Estimates, from a fitted model

For each compound: ML-estimated melting temperature T_m [K]; ML-estimated coefficient of thermal expansion [10⁻⁶/K]; ML-estimated formation energy [eV/atom]
Tl3BaBr5, 736, 31.6, -1.40
Br6 Cs3 Gd1, 1006, 31.3, -2.15
In1 Li2, 865, 31.2, -0.26
B3 Cl11 Te1, 343, 29.7, -0.96
Cs6 I4 Se1, 905, 41.2, -1.65
As2 Bi6 S5 Te9, 819, 17.0, -0.19
Cl3 K1 Zn1, 582, 29.8, -1.82
B3 Ba1 Fe3 O15 Ta2, 1584, 5.7, -2.60
orthorhombic La2 Pt3 Si5 (Ibam, No. 72), 1915, 11.3, -0.99
O9 P2 Se2, 779, 16.2, -1.67
K8 O6 Sn1, 1147, 24.8, -1.60
TaMn3, 1820, 12.5, -0.12
SrMg1.18Zn0.82N2, 1497, 11.3, -0.75
Ag1 Al1 Hg2 S4, 1157, 5.1, -0.54
GdN2, 1869, 10.9, -1.03
Cl4 O1 Sm2, 1151, 20.3, -2.99
Li24Ge3PIO19, 1387, 19.8, -2.23
Cu1 Eu1, 901, 25.1, -0.17
Cs9 S6 Sb11 Se15, 816, 29.3, -0.73
Ca2 Co1 Ge2 O7, 1598, 9.8, -2.40
Cr1 Na1 P2 S6, 1006, 18.5, -0.70
Lu1 Mg2, 1151, 16.4, -0.09
As1 Ba2 Cl1, 1586, 22.6, -1.92
Gd5In3, 1533, 14.0, -0.55
Ba3 Cu4 S4, 1508, 15.4, -1.27
RbAlH4, 504, 32.3, -0.29
Cd7 Cl21 Cs1 Mg3, 819, 23.8, -1.65
Cs3Na3NdBr9, 873, 38.7, -2.06
Bi2Ir3SSe, 1335, 10.4, -0.24
tetragonal Ho26 Ru8 Sn9 (P4/mbm, No. 127), 1518, 11.2, -0.67
Fe1 Se4 Sn1 Tl2, 920, 11.6, -0.42
Ga1 Nd3 S6, 1640, 12.2, -2.03